{"formula": "Lu2NiSb2", "sg": "R3m", "xc": "ML-r²SCAN", "predicted bandgap [eV]": 0.0}
{"formula": "Y15Zr22N40", "sg": "R-3m", "xc": "ML-r²SCAN", "predicted bandgap [eV]": 0.0}